crystal  symmetry  system  theory  result
AgBiHfTiO6  P1  at 300 K  ML-r2SCAN  lattice contribution to thermal conductivity in the isotopically pure limit 1.50 W/(m·K)
Al₆Sb₄Te₃  Imm2, #44  -  ML-r2SCAN+rVV10  direction-averaged phonon thermal conductivity of the isotopically pure crystal at 300 K from the Boltzmann transport equation with r2SCAN 8.1 W/(m·K)
Rb₆Li₃Hf₃TaSe₁₃  P2, #3  at 300 K  ML-r2SCAN+rVV10  lattice contribution to thermal conductivity in the isotopically pure limit 0.72 W/(m·K)
Mg₂CdZnS₄  I4̄2m, #121  at 300 K  ML-r2SCAN+rVV10  lattice contribution to thermal conductivity in the isotopically pure limit 10.5 W/(m·K)
Mg3V2O5  P4/mmm  at 300 K  ML-r2SCAN+U  lattice contribution to thermal conductivity in the isotopically pure limit 31.9 W/(m·K)
Ca₁₄Mg₃CuSb₄Te₁₂  P1, #1  at 300 K  ML-r2SCAN+rVV10  lattice contribution to thermal conductivity in the isotopically pure limit 1.85 W/(m·K)
PuZrCr4Ge2Se6S6  C2/m  temperature: 300  ML-r2SCAN+rVV10  direction-averaged phonon thermal conductivity of the isotopically pure crystal at 300 K from the Boltzmann transport equation with r2SCAN 3.00 W/(m·K)
Hf₂Cu₆SiO₁₂  I4̄2d, #122  -  ML-r2SCAN  direction-averaged phonon thermal conductivity of the isotopically pure crystal at 300 K from the Boltzmann transport equation with r2SCAN 3.6 W/(m·K)
Ca₂TiSiO₆  Pbcm, #57  temperature: 300  ML-r2SCAN  direction-averaged phonon thermal conductivity of the isotopically pure crystal at 300 K from the Boltzmann transport equation with r2SCAN 4.6 W/(m·K)
ZnBe2Te3  Imm2  temperature: 300  ML-r2SCAN  direction-averaged phonon thermal conductivity of the isotopically pure crystal at 300 K from the Boltzmann transport equation with r2SCAN 24.6 W/(m·K)
Ca₃CdS₄  P4̄3m, #215  -  ML-r2SCAN  direction-averaged phonon thermal conductivity of the isotopically pure crystal at 300 K from the Boltzmann transport equation with r2SCAN 5.7 W/(m·K)
K₂CuGeAsSe₅  P1, #1  at 300 K  ML-r2SCAN  lattice contribution to thermal conductivity in the isotopically pure limit 0.45 W/(m·K)
K₂YMgGa₃O₈  P3̄m1, #164  -  ML-r2SCAN  direction-averaged phonon thermal conductivity of the isotopically pure crystal at 300 K from the Boltzmann transport equation with r2SCAN 5.4 W/(m·K)
Sr₃Ga₂Ge₄P₆  Cmcm, #63  -  ML-r2SCAN  direction-averaged phonon thermal conductivity of the isotopically pure crystal at 300 K from the Boltzmann transport equation with r2SCAN 2.21 W/(m·K)
Li₂CdSiTe₂Se₂  P1, #1  temperature: 300  ML-r2SCAN  direction-averaged phonon thermal conductivity of the isotopically pure crystal at 300 K from the Boltzmann transport equation with r2SCAN 3.14 W/(m·K)
BaW₂O₆  C2/m, #12  -  ML-r2SCAN  direction-averaged phonon thermal conductivity of the isotopically pure crystal at 300 K from the Boltzmann transport equation with r2SCAN 4.0 W/(m·K)